# Estimates from a network trained on simulations for real and hypothetical materials (not calculations)

Ba3Se9Ta2 in P2_1/c, (010) slab; ML-r2SCAN+rVV10; ionization potential (IP) 5.00 eV
CaGeK2O4 in Pc, (100) slab; ML-r2SCAN; surface energy γ 0.59 J/m^2
BrHORb2 in P2_1/m, (012) slab, from the bulk band edges; ML-HSE06; ionization potential (IP) 5.85 eV
C(110) [Fd-3m] on a TiAl(101) [P4/mmm] substrate; ML-r2SCAN+rVV10 (remark: this method failed a lab check); work of separation W_sep 5.27 J/m^2
FeB(001) [Pnma]/MoTe2(0001) [P6_3/mmc] interface; ML-r2SCAN+rVV10 with HSE06 band edges (remark: this method failed a lab check); barrier height Φ_Bn 0.34 eV
Al2Au12LaNi2Si5 in C2/m; ML-r2SCAN; formation enthalpy -0.28 eV/atom
OSZr in P2_13, Pt-for-O substitution (Pt_{O}), optimal growth conditions for forming the defect; ML-r2SCAN with HSE06 band edges (remark: further charges may be stable); defect formation energy at mid-gap 3.28 eV
Rh(001) on top of Li2O(110); ML-r2SCAN+rVV10 with HSE06 band edges; barrier height Φ_Bn 3.74 eV
FeLu/ZrO2; ML-r2SCAN (remark: a learned potential made the glass); unrelaxed W_sep 3.74 J/m^2
Si2CN4(100) [Aea2] grown on ZnO(10-10) [P6_3mc]; ML-r2SCAN+rVV10 with HSE06 band edges; ΔE_v (Si2CN4 relative to ZnO) 0.22 eV
Fm-3m CaSe(100) on Pnma BaCu2Se2(100), fit 2; ML-r2SCAN+rVV10 with HSE06 band edges; ΔE_v (CaSe relative to BaCu2Se2) -0.74 eV
AgCl(100) [Fm-3m] on a Li(110) [Im-3m] substrate, lattice match 4; ML-r2SCAN+rVV10 (remark: this method failed a lab check); work of separation W_sep 1.79 J/m^2
Cl11Na3Th2 in R3; ML-r2SCAN and r2SCAN+rVV10; clamped-ion dielectric permittivity ε(∞) 2.91
amorphous Zn0.32In0.29Sn0.24Al0.15O1.46; ML-r2SCAN+rVV10 (remark: a learned potential made the glass); ρ 5.99 g/cm3
F9FeLa2 in Cm, F vacancy hopping, ion charge: -1, path: the easiest; ML-r2SCAN on a learned potential's paths; migration energy barrier 0.19 eV
Ga5LaSi3 in P2_1, (001) slab; ML-RPBE; RPBE ΔE_ads(*H) -0.02 eV
Ga2Ni5GeRh2O13 in P213; ML-r2SCAN+U; shear modulus 86 GPa
AgF4Pd in P6_3/m; ML-r2SCAN; bulk modulus K 54 GPa
Hf2In4Y3 in P2_1/c; ML-r2SCAN; shear modulus 41.0 GPa
Ca4Pd4Si3 in C2/c, Ca and Pd on each other's sites, charge: 0; ML-r2SCAN; energy required to interchange two atoms on nearby lattice sites 2.20 eV
Ca3P4Sn2 in P2_1/c, Si-for-P substitution (Si_{P}), optimal growth conditions for forming the defect; ML-r2SCAN+rVV10 with HSE06 band edges (remark: further charges may be stable); defect formation energy at mid-gap 1.51 eV
Ag2O8P2Si in Cc; ML-HSE06; clamped-ion dielectric permittivity ε(∞) 2.77
amorphous B0.43Mo0.26W0.18Si0.13; ML-r2SCAN (remark: a learned potential made the glass); ρ 9.63 g/cm3
Gd3Ga5O12(110) [Ia-3d] grown on Si(100) [Fd-3m], lattice match 2; ML-r2SCAN+rVV10 with HSE06 band edges (remark: 4f levels left out); ΔE_v (Gd3Ga5O12 relative to Si) -3.50 eV